Estimates, from a fitted model

ML-estimated forbidden gap [electronvolts]:
PrAl3W2Se2S8: 1.66
Na0.25K0.75As: 1.03
Mn0.5Zn0.5SiN2: 3.78
SnTe5: 0.38
K0.95Rb0.05ClO4: 8.03
Tl0.9In0.91Sn0.09Se2: 1.61
Cs2SnP2: 1.69
Rb2DyCu3Te4: 1.24
Ca(AgS)2 (space group I41/amd): 2.24
K3Ta2Sb0.3As0.7Se11: 1.56
Sr5Nb2Fe2MoO15: 1.11
CsBaCO3F (space group P-6m2, hexagonal): 6.14
Mo0.33W0.67O2: 0.84
Ca2ScLa0.02Sb0.98O6: 3.78
In8Bi2Se0.15S14.85: 1.64
Cr(HO)2: 2.73
AgTl2MoF6: 2.33
Mg2Be2ZnTe5: 2.93
RbCu2TeS6: 1.81
gallium monoxide: 3.39
PtBi0.75B0.25S: 0.49
Cs2LiPdF6: 2.34
SnHo4Te7: 0.70
Ba3Te3ClO8: 3.71